Rough figures, taken from calculations and perturbed at random.

For the pair binding energy for Ga_Hf⁰ + Mg_Hf⁰ ⇌ (Ga_Hf–Mg_Hf)⁰ (energy released on pairing) of Ga on Hf's site next to Mg on Hf's site in HfZrO4 (Pc, an ordered alloy) (remark: the host may rearrange around Ga_Hf–Mg_Hf(0); the host may rearrange around Mg_Hf(0)), approximate PBE0 yields 1.2 eV.
In this work, the pair binding energy for V_La⁻³ + Hᵢ⁺¹ ⇌ (V_La–Hᵢ)⁻² (energy released on pairing) for a nearest-neighbor V_La–Hᵢ pair in rhombohedral perovskite AlLaO₃ at the approximate PBE0 level is 2.11 eV.
With exchange and correlation described by approximate HSE06 hybrid DFT, the pair binding energy for C_O⁺⁵ + Fᵢ⁻¹ ⇌ (C_O–Fᵢ)⁺⁴ (energy released on pairing) for a nearest-neighbor C_O–Fᵢ pair in monoclinic HfO₂ (remark: C_O–F_i(+4) can rearrange into a lower defect; C_O–F_i can rearrange into a lower defect; F_i can rearrange into a lower defect) is 2.63 eV.
The approximate PBE0 number for the pair binding energy for In_Sn⁻¹ + Nb_Sn⁺¹ ⇌ (In_Sn–Nb_Sn)⁰ (energy released on pairing) of In on Sn's site next to Nb on Sn's site in rutile SnO2 (P42/mnm) is 0.71 eV.
Approximate r2SCAN meta-GGA predicts the pair binding energy for V_F⁺¹ + Hᵢ⁺¹ ⇌ (V_F–Hᵢ)⁺² (energy released on pairing) for a nearest-neighbor V_F–Hᵢ pair in α-CaF₂ to be about -0.29 eV.
